Machine-learning estimates, not calculations

Formula & Theory & Remark & Interface separation energy [J/m2] \\
\hline
Fm-3m Al(100) on top of Ibam SiSe2(110) & surrogate r2SCAN+rVV10 & this method failed a lab check: work of separation & 0.3 \\
P4/mmm FePt(101) on top of Pn-3m Ag2O(110) & surrogate r2SCAN+rVV10 & this method failed a lab check: work of separation & 2.3 \\